Estimated by a model fitted to DFT

A Mg_Hf substitution beside Lu at a Hf site in monoclinic HfO2 was studied in surrogate HSE06 (remark: shallow levels aren't counted), where its -1/-3 ionization level above the VBM equals 1.68 eV.
Within ML-HSE06, the 1NN complex of the C interstitial with Ta on the C sublattice in 4H-SiC (remark: shallow levels aren't counted) is found to have a transition level above valence band (+1/0) of 1.88 eV.